Surrogate-model predictions

According to estimated HSE06, the Li_Sn substitutional defect and the Mn_Sn substitutional defect on neighbouring sites in litharge-type SnO has a neutral complex dissociation energy of 0.56 eV.

According to ML-predicted HSE06, Al replacing a Hf atom paired with P at a Hf site in monoclinic HfO2 has a E_B (neutral) of 4.16 eV.

According to ML-estimated HSE06, an interstitial vanadium atom paired with an interstitial manganese atom in wurtzite aluminum nitride in P63mc has a binding energy (positive if they attract) (between neutral defects) of 1.17 eV.

According to ML-HSE06, a complex of Nb at a Ga site and an extra, interstitial C atom in zinc-blende GaAs has a binding energy associated with Nb_Ga(0) + C_i(-1) → Nb_Ga–C_i(-1) of 0.81 eV.

At the ML-estimated HSE06 level, a nearest-neighbor pair of substitutional N on the Se sublattice and an I_Se substitution in zinc-blende ZnSe shows a binding energy of the 0 complex of 0.49 eV.

According to ML-HSE06, the K_i defect as a nearest neighbour of Zr at a site normally held by La in A-type La2O3 has a binding energy with the Fermi level at mid-gap of 0.3 eV.

At the ML-estimated HSE06 level, a nearest-neighbor pair of lithium at a silicon site and silver substituting for silicon in alpha-quartz SiO2 shows a pair binding energy at total charge -4 of -0.9 eV.

According to ML-estimated HSE06, substitutional Be on the B sublattice next to an extra, interstitial Fe atom in bulk hexagonal BN has a binding energy for all-neutral constituents of 4.62 eV.

At the ML-estimated HSE06 level, the first-neighbour pair formed by Cl substituting for S and the F interstitial in molybdenite (MoS2) in P63/mmc shows an equilibrium binding energy at mid-gap of 0.73 eV.

According to estimated HSE06, the B_C-In_C pair in cubic diamond (C) has a binding energy when E_F lies at mid-gap of -1 eV.

According to ML-HSE06, the nearest-neighbour configuration of an extra Sn atom between lattice sites and the Sb_Sn substitutional defect in rutile SnO2 in P42/mnm has a binding energy associated with Sb_Sn(+1) + Sn_i(+2) → Sb_Sn–Sn_i(+3) of -0.61 eV.

According to ML-HSE06, the Be_La-Hf_Al complex in rhombohedral LaAlO3 in R-3c has a binding energy of the pair in charge state +3 of 0.23 eV.

According to surrogate HSE06, the Ga-on-Si substitution adjacent to one La atom in place of a host Si atom in zircon (ZrSiO4) has a complex binding energy, Ga_Si(-1) + La_Si(-1) → Ga_Si–La_Si(-2) of -0.3 eV.

According to ML-HSE06, the 1NN complex of As occupying one N site with interstitial Cl in wurtzite GaN has a binding energy for As_N(0) + Cl_i(-1) → As_N–Cl_i(-1) of 0.25 eV.

At the surrogate HSE06 level, carbon on the titanium site next to chlorine substituting for oxygen in tetragonal SrTiO3 in I4/mcm shows a pair binding energy (C_Ti(+1) + Cl_O(+1) → C_Ti–Cl_O(+2)) of 0.8 eV.

At the ML-estimated HSE06 level, an interstitial Cu atom and the N_i defect side by side in 4H-SiC in P63mc shows a binding energy (positive if they attract) (Cu_i(+1) + N_i(0) → Cu_i–N_i(+1)) of 0.87 eV.

According to ML-HSE06, a complex of Au replacing a Ge atom and N in place of one Ge atom in diamond-cubic Ge has an energy lowering upon pairing, Au_Ge(-1) + N_Ge(+1) → Au_Ge–N_Ge(0) of 1.33 eV.

At the surrogate HSE06 level, the V_Hf-Cu_i pair in HfZrO4 in Pc (an ordered alloy) shows a binding energy (positive if they attract) (v_Hf(-4) + Cu_i(+2) → v_Hf–Cu_i(-2)) of 3.67 eV.

According to surrogate HSE06, a S atom occupying an O site beside Ge replacing an Al atom in theta-Al2O3 has a binding energy (positive if they attract) (Ge_Al(-1) + S_O(0) → Ge_Al–S_O(-1)) of 0.68 eV.

According to surrogate HSE06, a nearest-neighbor pair of a Sn_Ti substitution and C on the O site in anatase TiO2 in I41/amd has a binding energy for E_F pinned at the conduction band's bottom of 0.22 eV.

At the surrogate HSE06 level, a nearest-neighbor pair of S replacing an O atom and substitutional O on the N sublattice in sinoite (Si2N2O) shows a fixed-charge binding energy for O_N(+1) + S_O(+1) → O_N–S_O(+2) of -0.43 eV.

According to ML-estimated HSE06, C occupying one O site with a single Sr atom replacing In as its nearest neighbour in bixbyite In2O3 has an energy lowering upon pairing, C_O(+6) + Sr_In(-1) → C_O–Sr_In(+5) of 2.97 eV.

According to ML-HSE06, the Al_Ga-Be_In complex in InGaZnO4 in P2/m (an ordered alloy) has a binding energy of the complex formed via Al_Ga(0) + Be_In(+1) → Al_Ga–Be_In(+1) of 0.04 eV.

At the surrogate HSE06 level, fluorine at a phosphorus site next to fluorine in place of one phosphorus atom in zinc-blende GaP in F-43m shows a stabilization energy of the pair in F_P(+1) + F_P(+1) → F_P–F_P(+2) of 1.09 eV.

According to ML-HSE06, a complex of N in place of one O atom and a F atom at an interstitial site in β-Ga2O3 in C2/m has a binding energy associated with N_O(+2) + F_i(0) → N_O–F_i(+2) of 1.63 eV.

At the ML-predicted HSE06 level, the 1NN complex of O at an interstitial site with a single Fe atom replacing Si in β-Si3N4 in P63/m shows a charge-conserving binding energy for Fe_Si(-1) + O_i(-2) → Fe_Si–O_i(-3) of -0.66 eV.

According to estimated HSE06, one Cu atom in place of a host Zn atom and Fe occupying one Zn site on neighbouring sites in ZnTe in F-43m has a complex binding energy for total charge 0 of 0.18 eV.

At the surrogate HSE06 level, Zn on Si's site next to interstitial F in HfSiO4 in I41/amd shows a Fermi-level-dependent binding energy at the valence band's top of 0.39 eV.

At the estimated HSE06 level, interstitial vanadium neighboring a substitutional boron dopant in diamond cubic silicon in Fd-3m shows a binding energy (positive if they attract) (B_Si(-1) + vanadium_i(+1) → B_Si–vanadium_i(0)) of 0.56 eV.

At the ML-predicted HSE06 level, Hf occupying one Zn site next to the V_O defect in wurtzite ZnO shows a binding energy (Fermi level at mid-gap) of -1.08 eV.

According to ML-HSE06, the F_O substitutional defect and Y on the Ce sublattice on neighbouring sites in ceria (CeO2) in Fm-3m has a charge-conserving binding energy for F_O(+1) + Y_Ce(-1) → F_O–Y_Ce(0) of 0.35 eV.

According to ML-predicted hybrid DFT (HSE06), interstitial potassium paired with interstitial vanadium in 2H-WSe2 has a pair binding energy for K_i⁺¹ + vanadium_i⁺¹ → (K_i–vanadium_i)⁺² (> 0 is attractive) of -0.24 eV.